# Approximate values from a learned model for known or invented materials

We ran ML-DFT (PBEsol) on SrGa₄PuN₆ (Cm) (remark: without LO-TO splitting) and found that its highest phonon wavenumber at q = 0 (without LO–TO splitting) is 725 cm-1.
We ran ML-r2SCAN meta-GGA on Ge₄OF₆ (P2₁2₁2₁) (remark: without LO-TO splitting) and found that its highest phonon wavenumber at q = 0 (without LO–TO splitting) is 703 cm-1.
We ran ML-r2SCAN meta-GGA on Sr₇In₂Se₆F₈ (C2/m) (remark: without LO-TO splitting) and found that its highest phonon wavenumber at q = 0 (without LO–TO splitting) is 345 cm-1.
We ran ML-r2SCAN meta-GGA on KBr (Fm3̄m) (remark: without LO-TO splitting) and found that its highest phonon wavenumber at q = 0 (without LO–TO splitting) is 120 cm-1.
When AsO₂ (C2/c) is calculated with ML-r2SCAN meta-GGA (remark: without LO-TO splitting), the highest phonon wavenumber at q = 0 (without LO–TO splitting) is 930 cm-1.
When W4N5 (I4/m) is calculated with ML-r2SCAN meta-GGA (remark: without LO-TO splitting), the highest phonon wavenumber at q = 0 (without LO–TO splitting) is 719 cm-1.
When ordered Ba₀.₁₂₅Sr₀.₈₇₅Ta₄O₁₁ (P312) is calculated with ML-r2SCAN meta-GGA (remark: without LO-TO splitting), the highest phonon wavenumber at q = 0 (without LO–TO splitting) is 931 cm-1.
We ran ML-r2SCAN+U on Zn₂Ga₃CrO₈ (R3̄m) (remark: without LO-TO splitting) and found that its highest phonon wavenumber at q = 0 (without LO–TO splitting) is 696 cm-1.
When MnGaNbO5 (P-1) is calculated with ML-r2SCAN+U (remark: without LO-TO splitting), the highest phonon wavenumber at q = 0 (without LO–TO splitting) is 872 cm-1.
We ran ML-r2SCAN+U on V₂Zn₂Cu₄NiO₉ (Pmmn) (remark: without LO-TO splitting) and found that its highest phonon wavenumber at q = 0 (without LO–TO splitting) is 749 cm-1.
We ran ML-r2SCAN+rVV10 on Rb₄In₂S₅ (R3m) (remark: without LO-TO splitting) and found that its highest phonon wavenumber at q = 0 (without LO–TO splitting) is 358 cm-1.
When La₃ScAl₂O₉ (P3̄c1) is calculated with ML-r2SCAN meta-GGA (remark: without LO-TO splitting), the highest phonon wavenumber at q = 0 (without LO–TO splitting) is 772 cm-1.